SrZnO2 [Pmc2_1] by ML-r2SCAN+rVV10 → CBM effective mass 0.36 m_0